# Estimates from a network trained on simulations for known or invented materials (not simulated directly)

| Crystal | Symmetry | Theory | C$_{13}$ [GPa] |
|---|---|---|---|
| Na$_5$SiAs$_3$ | P2$_1$/c | ML-r2SCAN | 17 |
| La$_2$MgC$_6$ | C2/m | ML-r2SCAN | 54 |
| Sc$_3$TiPt$_{12}$ | P4/mmm | ML-r2SCAN | 179 |
| TaW$_2$Bi$_4$S$_2$ | R3m | ML-r²SCAN+rVV10 | 20 |
| Ba$_6$LiLa$_3$Pd$_2$ | Imm2 | ML-r2SCAN | 7 |
| Nd$_6$GeV$_5$O$_{24}$ | Imm2 | ML-r2SCAN | 87 |
| Ag$_4$Se | P$\bar{1}$ | ML-r²SCAN+rVV10 | 65 |
| Sr2RhSbO6 | P21/c | ML-r2SCAN | 124 |
| Mg$_3$Zr$_2$Sn$_3$Ir$_5$ | P4$_2$/mnm | ML-r2SCAN | 108 |
| Bi$_3$P$_3$N$_2$ | P4/mbm | ML-r²SCAN+rVV10 | 22 |
| Ti$_4$MnMgC$_2$ | P4$_2$/mnm | ML-r2SCAN | 52 |
| Fe$_3$GeO$_6$ | Cm | ML-r²SCAN+U | 123 |
| BaCa$_2$GaSi | I4mm | ML-r2SCAN | 20 |
| Mg9Ge4P8Pd12 | Fmmm | ML-r2SCAN | 84 |
| TiIr$_2$Zr | P4/mmm | ML-r2SCAN | 172 |
| ScRu$_2$B$_2$C | I4/mmm | ML-r2SCAN | 160 |